Estimates, from a fitted model

# ML-estimated enthalpy of formation from the elements [eV atom⁻¹]; ML-estimated atomic volume Ω [Å³]
intermetallic AlAu3 -0.27 16.21
Co10.5Mo2.5 -0.02 11.71
LiY3Ti2S8F2 -2.3 18.64
hexagonal intermetallic GdCd3 (P6_3/mmc, no. 194) -0.32 23.5
dicesium selenide -1.3 44.1
KLi2N (potassium lithium nitride) -0.25 17.29
Co0.99Fe0.01As2.92 (cobalt iron arsenide) -0.25 17.21
cubic SmO2 (samarium oxide) (Fm-3m, no. 225) -3.2 13.16
P42/mnm OsBi3 0.11 26.9
TiInCo2 -0.35 13.90
intermetallic Nb2.88Ni10.12 -0.29 12.11
CeB (cerium boride) -0.49 18.12
Mg2C -0.06 13.51
orthorhombic intermetallic DyCd2 (Imma, no. 74) -0.38 24.1
intermetallic Sn3Au5 -0.13 20.0
InRu -0.06 16.62
monoclinic Cs2SeF6 (P2_1/c, no. 14) -2.4 20.5
Pm-3m Pd2MnAs -0.44 15.11
Cs3SeAu4Br13 -0.79 33.7
Rb2Se2Pt -1.0 29.1
MgN2 (magnesium nitride) -0.31 11.36
Sr4Lu6SO16 -3.5 14.20
Na2MoCl3O10 -0.8 15.04
tetragonal intermetallic AgNi (P4/mmm, no. 123) 0.15 13.90